At the ML-r2SCAN+rVV10 level, Zn3In2S6 (R3) shows a F_vib(1000 K) of -364 meV atom⁻¹.
According to ML-r²SCAN, KTlSeO4 (Cmcm) has a F_vib(1000 K) of -359 meV atom⁻¹.
At the ML-r2SCAN+U level, Cr2(PO4)3 (R-3c) shows a F_vib(1000 K) of -154 meV atom⁻¹.
At the ML-r²SCAN level, Na4Al3Si3O12I (P-43n) shows a F_vib(1000 K) of -192 meV atom⁻¹.